# Estimates from a network trained on simulations for materials that may not exist (not simulated directly)

Calculations on Y4Ru3Al [#25] with ML-r2SCAN yield an ωp of 2.65 eV. Calculations on InV4N2Se [#187] with ML-r2SCAN yield an ωp of 2.32 eV.